Within ML-r2SCAN, P-doped Pt at 550 K is found to have a free energy of grain boundary segregation of -1.45 eV.
Within ML-r2SCAN, Ru in Ti at 850 K is found to have a free energy of grain boundary segregation of -0.53 eV.
Within ML-r2SCAN, Mg-doped Mo at 750 K is found to have a free energy of grain boundary segregation of -0.50 eV.
Cl in Ag at 800 K was studied in ML-r2SCAN, where its free energy of grain boundary segregation equals -0.47 eV.
Sn-doped Pd at 900 K was studied in ML-r2SCAN, where its free energy of grain boundary segregation equals -0.22 eV.
Ti-doped Ta at 400 K was studied in ML-r2SCAN, where its free energy of grain boundary segregation equals -0.41 eV.
Te in Al at 550 K was studied in ML-r2SCAN, where its free energy of grain boundary segregation equals -1.09 eV.
H-doped Pt at 450 K was studied in ML-r2SCAN, where its free energy of grain boundary segregation equals -0.16 eV.